Sc2HfGe4Se9 (space group P-1) by ML-r2SCAN+rVV10 => effective mass of a hole (m*_h) 0.6 m0
CsLu2CuSe4 (space group C2/c) by ML-r²SCAN => predicted energy band gap 1.3 eV
Sr3MgAlSn2 (space group R3m) by ML-r²SCAN => predicted energy band gap 0.0 eV
glassy Sc0.58Zr0.42O0.684N0.684 by ML-r2SCAN with HSE06's shift (remark: a learned potential made the glass; this method failed a lab check) => predicted Tauc gap 3.1 eV
orthorhombic SiNi17Pd4 (space group #40) by ML-r²SCAN => resistivity ρ at 300 K 9 micro-ohm cm
glassy Si0.57La0.37Y0.06O0.061N1.15 by ML-r²SCAN (remark: a learned potential made the glass) => ε_s 18
tetragonal MgAl2F8 (space group #85) by ML-r2SCAN+rVV10 => formation energy -3.8 eV per atom
monoclinic CaZn2Se3 (space group #9), Se-on-Zn antisite defect by ML-HSE (remark: further charges may be stable) => (+/0) charge transition level above the VBM 0.7 eV